Surrogate-model predictions

Crystal; Symmetry; Case; Method; Remark; Result
rutile TiO2; P42/mnm; S on O's site next to interstitial Li; surrogate HSE; -; pair binding energy (neutral defects, isolated defects minus complex) 0 eV
2H-molybdenum disulfide; P63/mmc; magnesium substitutional on molybdenum complexed with a tin substitutional on molybdenum; ML-predicted HSE; shallow levels aren't counted; (-2/-3) CTL above the VBM 1.35 eV
polar orthorhombic hafnium oxide; Pca21; tungsten substitutional on hafnium complexed with the oxygen self-interstitial; estimated HSE; shallow levels aren't counted; (-6/-8) CTL above the VBM 5.83 eV
4H-silicon carbide; -; platinum substitutional on silicon complexed with a vanadium substitutional on carbon; estimated HSE; -; pair binding energy (Pt_Si′′ + vanadium_C× ⇌ (Pt_Si–vanadium_C)′′, isolated defects minus complex) 1.88 eV
corundum alumina; R-3c; migration of the tantalum interstitial, charge state +1; ML-estimated r²SCAN; -; migration barrier 2.8 eV
rutile GeO2; P42/mnm; Cl on O's site next to interstitial Mn; estimated HSE; shallow levels aren't counted; (+4/+3) CTL above the VBM 0.83 eV
β-gallium oxide; C2/m; cadmium substitutional on gallium complexed with a titanium substitutional on gallium; estimated HSE; shallow levels aren't counted; (+1/0) CTL above the VBM 0.58 eV
wurtzite gallium nitride; -; fluorine substitutional on nitrogen complexed with a lanthanum substitutional on gallium; ML-predicted HSE; shallow levels aren't counted; (+2/0) CTL below the CBM 0.7 eV
silicon-I; -; substitutional platinum atom complexed with a chlorine interstitial defect; estimated HSE; -; pair binding energy (neutral defects, isolated defects minus complex) 1.46 eV
Cu2O; Pn-3m; Mo on Cu's site next to interstitial H; ML-estimated HSE; -; pair binding energy (Mo_Cu• + H_i× ⇌ (Mo_Cu–H_i)•, isolated defects minus complex) 0.2 eV
fluorite-type calcium fluoride; Fm-3m; migration of the zirconium interstitial, charge state +2; ML-predicted r²SCAN; -; migration barrier 2.24 eV
β-silicon nitride; P63/m; phosphorus substitutional on nitrogen complexed with an oxygen interstitial defect; estimated HSE; shallow levels aren't counted; (+2/+1) CTL above the VBM 1.02 eV